Estimates for ideal, clean interfaces

## Gd₂BiO₂(103) covered by MgPd(110)
ML-estimated r2SCAN+rVV10 results
separation work: 1.35 J m-2

## FeCo(110) covered by AlTi₄N₃(0001)
ML-estimated r2SCAN+rVV10 results
separation work: 5.15 J m-2

## ZrSi(010) covered by FePd(001)
ML-estimated r2SCAN+rVV10 results
separation work: 4.97 J m-2

## Pm-3m RuAl(110) on F-43m AlAs(110)
ML-estimated r2SCAN+rVV10 results
remark: this method failed a lab check: work of separation
separation work: 2.29 J m-2

## SrTl(111) covered by Mo(110)
ML-estimated r2SCAN+rVV10 results
separation work: 2.22 J m-2

## Pb(001) coating on Li₂SiO₃(100)
ML-estimated r2SCAN+rVV10 results
remark: this method failed a lab check: a work of adhesion's change between two substrates
ideal work of separation (W_sep): 0.27 J m-2

## P42/mnm TaO2(101) on Cmcm Fe3Al2Si4(021)
ML-estimated r2SCAN+rVV10 results
separation work: 2.35 J m-2

## YbHg(110) covered by TaB₂(0001)
ML-estimated r2SCAN+rVV10 results
separation work: 3.03 J m-2

## TiSi₂(001) [Cmcm] covered by IrO₂(101)
ML-estimated r2SCAN+rVV10 results
separation work: 4.11 J m-2

## Li(110) on Zr-ended ZrB2(0001) (aluminium diboride structure)
ML-estimated r2SCAN+rVV10 results
remark: this method has passed no lab check, and failed one on pairs that react
ideal work of separation (W_sep): 2.12 J m-2

## NiSi₃P₄(100) covered by ScNiSb(110)
ML-estimated r2SCAN+rVV10 results
separation work: 1.83 J m-2

## ZnCl₂(100) covered by TiN(100)
ML-estimated r2SCAN+rVV10 results
remark: this method failed a lab check: work of separation
separation work: 0.84 J m-2

## CaGeN₂(001) covered by hexagonal GaN(11-20)
ML-estimated r2SCAN+rVV10 results
separation work: 3.11 J m-2

## rhombohedral Al₂O₃(11-23) covered by tetragonal MoO₂(100)
ML-estimated r2SCAN+rVV10 results
remark: this method failed a lab check: work of separation
separation work: 1.65 J m-2

## CoSi₂(111) covered by FePt(001)
ML-estimated r2SCAN+rVV10 results
separation work: 3.96 J m-2

## hexagonal CdSe(10-10) covered by ZrRu(110)
ML-estimated r2SCAN+rVV10 results
remark: this method failed a lab check: work of separation
separation work: 1.77 J m-2